Machine-learning estimates, not calculations

surrogate r²SCAN+rVV10 gives I4/mcm Mo2B (211)/I4/mmm In (001) an interface separation energy of 2.48 J/m².